Properties predicted by machine learning for possibly hypothetical materials (not simulated directly):

formula  symmetry  system  theory  remark  (+/0) charge transition level above the VBM [eV]
CdNa2S4Si  No. 82  substitutional indium impurity at the cadmium site  ML-r2SCAN with HSE06 band edges  further charges may be stable  2.81
B2O6Rb3Y  No. 164  boron self-interstitial  ML-r2SCAN+rVV10 with HSE06 band edges  further charges may be stable  3.40
AlN5Si3  No. 173  nitrogen-on-aluminum antisite defect  ML-HSE06 hybrid DFT  further charges may be stable  1.67
Ba2F10V3  No. 12  fluorine self-interstitial  ML-r2SCAN with HSE06 band edges  further charges may be stable  0.54
PrCo(CN)6  P63/mmc  N vacancy  ML-HSE06 hybrid DFT  further charges may be stable; 4f levels left out  2.54
Cs4B9S9  P-1  S on Cs's site  ML-r2SCAN with HSE06 band edges  further charges may be stable  1.08
O2Ti  No. 141  copper at an interstitial site  ML-HSE06 hybrid DFT  further charges may be stable  3.62
OPb  No. 129  substitutional bismuth impurity at the lead site  ML-HSE06 hybrid DFT  further charges may be stable  1.90